Estimates for ideal, clean interfaces

With estimated r2SCAN+rVV10, we obtain for a P6₃/mmc LiO(10-10)/Pbam Ca₂SnO₄(010) junction a work of interfacial separation of 1.01 J/m².
With estimated r2SCAN+rVV10, we obtain for a P6₃/mmc ScTe(10-10)/P-3m1 La₂O₃(01-11) junction (remark: this method failed a lab check: work of separation) a work of interfacial separation of 0.83 J/m².
With estimated r2SCAN+rVV10, we obtain for a Pm-3m AuZn(110)/F-43m CuCl(110) junction (remark: this method failed a lab check: work of separation) a work of interfacial separation of 0.89 J/m².
With estimated r2SCAN+rVV10, we obtain for a P6₃/mmc Lu(0001)/C2/m CuAl(001) junction a work of interfacial separation of 3.35 J/m².
With estimated r2SCAN+rVV10, we obtain for a Pm-3m NiAl(111)/F-43m AlAs(111)A junction (remark: this method failed a lab check: work of separation) a work of interfacial separation of 2.56 J/m².
With estimated r2SCAN+rVV10, we obtain for a Fm-3m Pb(100)/Fm-3m NiSi₂(111) junction a work of interfacial separation of 1.3 J/m².
Calculations on an Im-3m W(110)/Pnma SrZnO₂(100) junction with estimated r2SCAN+rVV10 (remark: this method failed a lab check: work of separation) yield a work of interfacial separation of 1.75 J/m².
With estimated r2SCAN+rVV10, we obtain for a Cmcm ScGe(001)/P4/mmm TiAl(110) junction a work of interfacial separation of 2.39 J/m².
With estimated r2SCAN+rVV10, we obtain for a P-6m2 WC(11-20)/P6₃/m Si₃N₄(10-10) junction (remark: this method failed a lab check: work of separation) a work of interfacial separation of 3.23 J/m².
Calculations on an I-4 Ni₃P(101)/P6/mmm HfB₂(10-11) junction with estimated r2SCAN+rVV10 yield a work of interfacial separation of 3.94 J/m².
With estimated r2SCAN+rVV10, we obtain for a Pbam Y₄C₅(010)/I4/mmm HfH₂(112) junction a work of interfacial separation of 3.09 J/m².
With estimated r2SCAN+rVV10, we obtain for an I4/mcm Hf₂Ge(112)/P6₃/mmc MoS₂(0001) junction (remark: this method failed a lab check: work of separation) a work of interfacial separation of 1.29 J/m².
Calculations on a Cmcm Pd₃S(001)/I4/mcm KInTe₂(110) junction with estimated r2SCAN+rVV10 (remark: this method failed a lab check: work of separation) yield a work of interfacial separation of 1.46 J/m².
With estimated r2SCAN+rVV10, we obtain for a P6₃/mmc ZrNi₃(10-11)/P4₂/mnm MnF₂(100) junction (remark: this method failed a lab check: work of separation) a work of interfacial separation of 1.92 J/m².
Calculations on a Pnma TiSi(110)/Fm-3m Th(110) junction with estimated r2SCAN+rVV10 yield a work of interfacial separation of 2.68 J/m².
Calculations on a Fm-3m Au(100)/Fm-3m CsF(110) junction with estimated r2SCAN+rVV10 (remark: this method failed a lab check: work of separation) yield a work of interfacial separation of 0.41 J/m².
Calculations on an I4/m Zr₅Te₄(100)/I4₁/amd YSi₂(001) junction with estimated r2SCAN+rVV10 yield a work of interfacial separation of 0.79 J/m².
With estimated r2SCAN+rVV10, we obtain for a P6₃/mmc Zr(10-10)/C2/m Nb₂Se(001) junction a work of interfacial separation of 2.41 J/m².
With estimated r2SCAN+rVV10, we obtain for I4/mmm Y2BiO2(101) on Fm-3m Cu(111) a work of interfacial separation of 1.41 J/m².
Calculations on Im-3m Na(110) on P-3m1 Sc2C(01-11) with estimated r2SCAN+rVV10 yield a work of interfacial separation of 0.86 J/m².
Calculations on Fm-3m Cu(100) on F-43m YNiBi(100) with estimated r2SCAN+rVV10 (remark: this method failed a lab check: work of separation) yield a work of interfacial separation of 2.2 J/m².
Calculations on a P4₂/n Zr₃Si(100)/P2₁/c Pd₇Se₂(10-1) junction with estimated r2SCAN+rVV10 yield a work of interfacial separation of 4.31 J/m².
Calculations on a Fe(110)/HfO₂(111) (baddeleyite type) stack with estimated r2SCAN+rVV10 (remark: this method failed a lab check: a work of adhesion's change between two substrates) yield a work of separation (WoS) of 1.55 J/m².
Calculations on a Pm-3m TiTc(100)/Pnnm NiSb₂(101) junction with estimated r2SCAN+rVV10 yield a work of interfacial separation of 3.18 J/m².
Calculations on an I4/mcm Co₂B(211)/P2₁/c MoO₂(010) junction with estimated r2SCAN+rVV10 yield a work of interfacial separation of 2 J/m².
Calculations on a Pnma Ru₄Si₃(001)/P6/mmm TiB₂(0001) junction with estimated r2SCAN+rVV10 yield a work of interfacial separation of 5.54 J/m².
With estimated r2SCAN+rVV10, we obtain for a Pnma IrSi(011)/Pnma PtSi(011) junction a work of interfacial separation of 3.69 J/m².
Calculations on a F-43m CdTe(111)B/P2₁ Te₂O₅(100) junction with estimated r2SCAN+rVV10 yield a work of interfacial separation of 0.98 J/m².
Calculations on Im-3m V(100) on Fm-3m CoSi2(110) with estimated r2SCAN+rVV10 yield a work of interfacial separation of 4 J/m².
Calculations on an I4/mmm In(001)/Pnma Ni₂Ge(100) junction with estimated r2SCAN+rVV10 yield a work of interfacial separation of 2.04 J/m².
With estimated r2SCAN+rVV10, we obtain for a P4/mmm CoPt(100)/R-3m Sb(01-15) junction a work of interfacial separation of 2.55 J/m².
Calculations on a Fd-3m YPt₂(100)/Pnma ZrGe(110) junction with estimated r2SCAN+rVV10 yield a work of interfacial separation of 2.87 J/m².